Output of a DFT surrogate for materials that may not exist.

At the ML-r²SCAN+rVV10 with HSE06 band edges level, Pbcn CaNb2O6(010) on I4/mmm K2HgO2(001) shows a valence offset (film less substrate) of -2.33 eV.

According to ML-r²SCAN+rVV10 with HSE06 band edges, Pmn21 Cu2MgSiSe4(110) on Cmc21 K2Se3(100) has a valence offset (film less substrate) of 0.36 eV.